Estimates from a network trained on simulations for materials that may not exist (not simulated directly)

With ML-DFT-r2SCAN, we obtain for a (001) slab of TiGa2Mn2 (space group I4/mmm) a work function of 3.96 eV.
With ML-DFT-r2SCAN, we obtain for a (001) slab of Na2HoNi8H16 (space group P21) a work function of 3.67 eV.
With ML-r2SCAN+rVV10, we obtain for a (10-10) slab of Ti3Se4 (space group P-3) a work function of 4.59 eV.
Calculations on a (01-18) slab of Th2GeSe (space group R-3m) with ML-DFT-PBEsol yield a work function of 3.19 eV.
With ML-DFT-r2SCAN, we obtain for the (11-20) surface of TiSe (space group P63/mmc) a work function of 3.91 eV.
With ML-DFT-r2SCAN, we obtain for the (0001) surface of TaNb2Mo3 (space group P-3m1) a work function of 3.76 eV.
Calculations on a (101) slab of Zr3PtC (space group Pnma) with ML-DFT-r2SCAN yield a work function of 3.53 eV.
Calculations on a (11-23) slab of Co3NiSb12 (space group R-3) with ML-DFT-r2SCAN yield a work function of 4.61 eV.
With ML-DFT-r2SCAN, we obtain for a (211) slab of TiTaMn2 (space group Fm-3m) a work function of 3.86 eV.
With ML-DFT-r2SCAN, we obtain for the (100) surface of Mn2IrPt (space group I4/mmm) a work function of 4.55 eV.
Calculations on a (210) slab of SiRe2O (space group Fm-3m) with ML-DFT-r2SCAN yield a work function of 4.94 eV.
With ML-r2SCAN+rVV10, we obtain for the (021) surface of AgTe5 (space group Cmcm) a work function of 4.88 eV.